These calculated values have been blurred a little, so none is exact

Within approximate HSE06 hybrid DFT, an As–vacancy defect pair (As_Si–V_Si) in 4H-carborundum (P63mc) (remark: As_Si–v_Si(+1) can rearrange into a lower defect; As_Si–v_Si can rearrange into a lower defect; v_Si can rearrange into a lower defect) is found to have a binding energy of the complex (positive means attraction) for As_Si[+] + V_Si[0] ⇌ (As_Si–V_Si)[+] of -0.46 eV.
A Sc–Zr defect pair (Sc_Hf–Zr_Hf) in monoclinic hafnium(IV) oxide (P21/c) was studied in approximate HSE06 hybrid DFT, where its binding energy of the complex (positive means attraction) for neutral pair from neutral constituents equals 0.07 eV.